formula & method & remark & formation energy E$_{f}$ [eV/atom] \\
\hline
a-SiO$_{2}$-MgO-CaO (molar ratio 62:24:14) & ML-r2SCAN+rVV10 & a learned potential made the glass & -3.0 \\